{"formula": "Dy4Zn2Cu3Pd6", "sg": "P6/mmm, no. 191", "xc": "ML-r2SCAN meta-GGA", "room-temperature resistivity [μΩ-cm]": 23.8}
{"formula": "Zr4Sc4Te2CS3", "sg": "R3", "xc": "ML-r2SCAN meta-GGA", "room-temperature resistivity [μΩ-cm]": 89}
{"formula": "Sr2Rh", "sg": "Fm-3m, no. 225", "xc": "ML-PBEsol with spin–orbit coupling", "room-temperature resistivity [μΩ-cm]": 38.0}
{"formula": "SrGaGe", "sg": "P-6m2, no. 187", "xc": "ML-r2SCAN meta-GGA", "room-temperature resistivity [μΩ-cm]": 85}
{"formula": "Sc8Zn3GaC4", "sg": "R3m, no. 160", "xc": "ML-r2SCAN meta-GGA", "room-temperature resistivity [μΩ-cm]": 59}
{"formula": "Gd2Ni", "sg": "I4/mmm", "xc": "ML-DFT (PBEsol)", "room-temperature resistivity [μΩ-cm]": 46.2}
{"formula": "La3Ga4Ge4", "sg": "P2/m, no. 10", "xc": "ML-r2SCAN meta-GGA", "room-temperature resistivity [μΩ-cm]": 73}
{"formula": "CeAl7Cu7Pd14", "sg": "P21/m", "xc": "ML-DFT (PBEsol)", "room-temperature resistivity [μΩ-cm]": 18.0}
{"formula": "LaNiSbP", "sg": "P4/nmm, no. 129", "xc": "ML-PBEsol with spin–orbit coupling", "room-temperature resistivity [μΩ-cm]": 46.3}
{"formula": "ThTa3Ni4B4W3", "sg": "P63mc, no. 186", "xc": "ML-DFT (PBEsol)", "room-temperature resistivity [μΩ-cm]": 74}
{"formula": "Ru8ZnGa23", "sg": "C2/m", "xc": "ML-r2SCAN meta-GGA", "room-temperature resistivity [μΩ-cm]": 103}
{"formula": "Au4Be3", "sg": "I4/mmm, no. 139", "xc": "ML-DFT (PBEsol)", "room-temperature resistivity [μΩ-cm]": 9.4}
{"formula": "YB6", "sg": "Pm-3m", "xc": "ML-r2SCAN meta-GGA", "room-temperature resistivity [μΩ-cm]": 11.3}
{"formula": "La5YAu6", "sg": "Immm, no. 71", "xc": "ML-r2SCAN meta-GGA", "room-temperature resistivity [μΩ-cm]": 51}
{"formula": "LaNdMgInBi6", "sg": "P21/m, no. 11", "xc": "ML-r2SCAN meta-GGA", "room-temperature resistivity [μΩ-cm]": 63}
{"formula": "La7Fe5", "sg": "C2/m", "xc": "ML-r2SCAN meta-GGA", "room-temperature resistivity [μΩ-cm]": 229}